Surrogate-model predictions

CuPd(110) on SnO2-terminated BaSnO3(001) | surrogate r²SCAN+rVV10 (remark: this method failed a lab check: a work of adhesion's change between two substrates) | ideal work of separation (W_sep): 1.82 J/m²
tetragonal FePt(101)/orthorhombic ScAlO3(100) interface | surrogate r²SCAN+rVV10 (remark: this method failed a lab check: work of separation) | separation work: 1.4 J/m²